ML estimates for real and hypothetical materials (not calculations)

Calculations on La4Si2O7S3 in I41/amd with ML-HSE06 hybrid DFT yield a predicted Eg of 3.76 eV.
With ML-HSE06 hybrid DFT, we obtain for CrNbO₆Re in No. 2 a predicted Eg of 1.38 eV.
Calculations on Be₇Cd₇GeS₂₉Si₈ in No. 82 with ML-HSE06 hybrid DFT yield a predicted Eg of 1.98 eV.
Calculations on Cs₂CuGa₂K₃ in No. 194 with ML-HSE06 hybrid DFT yield a predicted Eg of 0.00 eV.